Estimated by a model fitted to DFT

[surrogate HSE06] monoclinic HfO2 in P21/c, Si on O's site next to interstitial N: binding energy of the complex (positive if bound) for Si(O) (q = +2) + Nᵢ (q = -1) ⇌ (Si(O)-Nᵢ) (q = +1) = 3.79 eV
[surrogate HSE06] 3C-SiC in F-43m, Be on Si's site next to P on C's site: binding energy of the complex (positive if bound) for Be(Si) (q = -1) + P(C) (q = +1) ⇌ (Be(Si)-P(C)) (q = 0) = 1.38 eV
[ML-HSE06] beta-gallium sesquioxide in C2/m, Sb atom occupying a Ga lattice site next to a Zn atom occupying a Ga lattice site: binding energy of the complex (positive if bound) for neutral pair from neutral constituents = 2.84 eV
[ML-estimated HSE06] diamond cubic Si in Fd-3m, Ag on Si's site next to Pd on Si's site: binding energy of the complex (positive if bound) for Ag(Si) (q = 0) + Pd(Si) (q = +1) ⇌ (Ag(Si)-Pd(Si)) (q = +1) = 1.55 eV